Output of a DFT surrogate for known or invented materials (not first-principles results)

According to ML-r²SCAN+rVV10 with HSE06 band edges, rhombohedral GeTe(112̄0) on MgAl₂C₂(101̄1) has a band offset VBM(GeTe) − VBM(MgAl₂C₂) of 0.3 eV.
At the ML-r²SCAN+rVV10 with HSE06 band edges level, CdTe(110) on rhombohedral LaAlO₃(101̄4) shows a band offset VBM(CdTe) − VBM(LaAlO₃) of 2.5 eV.
At the ML-r²SCAN+rVV10 with HSE06 band edges level, IrP₃(100) on CsCl(110), coincidence cell 2 shows a band offset VBM(IrP₃) − VBM(CsCl) of 2.6 eV.
At the ML-r²SCAN+rVV10 with HSE06 band edges level, R-3m RbSmO2(0001) on F-43m SiGe(110), fit 2 (remark: 4f levels left out) shows a band offset VBM(RbSmO₂) − VBM(SiGe) of -0.5 eV.
At the ML-r²SCAN+rVV10 with HSE06 band edges level, F-43m CdS(110) on Fd-3m ZnAl2O4(111) shows a band offset VBM(CdS) − VBM(ZnAl₂O₄) of 1.1 eV.
According to ML-r²SCAN+rVV10 with HSE06 band edges, Li₂O(111) on BaCO₃(001) has a band offset VBM(Li₂O) − VBM(BaCO₃) of 1.3 eV.
At the ML-r²SCAN+rVV10 with HSE06 band edges level, BaAl₂Te₄(100) on B₄C(010) shows a band offset VBM(BaAl₂Te₄) − VBM(B₄C) of 0.4 eV.
At the ML-r²SCAN+rVV10 with HSE06 band edges level, RbHoO₂(101̄1) on hexagonal MoTe₂(0001), coincidence cell 2 (remark: 4f levels left out) shows a band offset VBM(RbHoO₂) − VBM(MoTe₂) of -0.5 eV.
According to ML-r²SCAN+rVV10 with HSE06 band edges, HfS₂(0001) on CuInS₂(110) has a band offset VBM(HfS₂) − VBM(CuInS₂) of -1.0 eV.
At the ML-r²SCAN+rVV10 with HSE06 band edges level, Si₃Ge(210) [diamond structure (310)] on rhombohedral Ga₂O₃(011̄2) shows a band offset VBM(Si₃Ge) − VBM(Ga₂O₃) of 4.1 eV.
According to ML-r²SCAN+rVV10 with HSE06 band edges, RuSb₂(010) on WS₂(0001) has a band offset VBM(RuSb₂) − VBM(WS₂) of 0.0 eV.
According to ML-r²SCAN+rVV10 with HSE06 band edges, BaS(100) on GaAs(110) has a band offset VBM(BaS) − VBM(GaAs) of -1.1 eV.
At the ML-r²SCAN+rVV10 with HSE06 band edges level, La₂O₂S(011̄1) on Ta₃I₇(110) shows a band offset VBM(La₂O₂S) − VBM(Ta₃I₇) of -0.5 eV.
At the ML-r²SCAN+rVV10 with HSE06 band edges level, Sr₃Sn₂O₇(100) on ScSn₂(101̄0) (P6₂22) shows a band offset VBM(Sr₃Sn₂O₇) − VBM(ScSn₂) of -3.4 eV.
According to ML-r²SCAN+rVV10 with HSE06 band edges, K₂PtCl₄(201) on cubic HfO₂(110) has a band offset VBM(K₂PtCl₄) − VBM(HfO₂) of 0.0 eV.
According to ML-r²SCAN+rVV10 with HSE06 band edges, InSb(110) on Bi₂GeTe₄(0001) has a band offset VBM(InSb) − VBM(Bi₂GeTe₄) of 0.6 eV.